{"formula": "rhombohedral Au1 Cu3 Si1 Zr5", "sg": "R3", "xc": "ML-r²SCAN", "reflectance at 633 nm [%]": 53}